Estimates, from a fitted model

Columns: ML-estimated microhardness [gigapascals]; ML-estimated volume per atom [Å³]; ML-estimated bulk modulus B [GPa]; ML-estimated linear thermal expansion coefficient [10⁻⁶/K]
LaGe3: 2.2 21.6 67 15.0
Hf0.56Nb0.44B2 (No. 191): 19 9.38 266 6.1
Cu0.16Ni0.24Fe0.4Cr0.2: 2.2 11.93 153 13.2
Mg2V4As2O17: 7.3 12.53 76 8.0
Ga0.7In0.3O4V: 7.2 12.68 103 5.8
YVB4: 22 9.98 210 7.5
SrNdAlAg2S5: 2.8 21.9 59 13.9
La0.23Dy2.77TaO7: 9 13.42 150 8.6
CdLa2O4: 5.0 16.20 112 11.2
As1.82Mg0.0008Fe0.0792Cr0.07Mn0.03O3: 2.6 15.47 32.0 17.6
RuNiPdZr: 4.3 14.83 192 10.2
SrLuAgS3: 2.3 22.4 61 13.7
EuTiCuS3: 2.9 19.09 63 14.7
Ta0.4Mn2.6: 7.8 12.86 138 14.8
AlBRh: 10 11.34 196 10.1
W10S29: 3.2 21.0 29.9 13.9
MnTlSe3: 1.3 25.0 34.0 15.0
Ti0.918Sc0.162Nb0.9Cr4.02: 9 14.04 198 7.5
TiTa4C5: 27 10.82 327 7.2
NaZrO2: 7.2 12.24 115 15.3
ZrOsGa: 10 16.64 187 8.7
Cu2AlN: 5.7 11.37 134 13.4
Fe2AlC: 7.8 10.54 180 10.9
Y7Co4Ge7: 6.6 19.47 96 12.3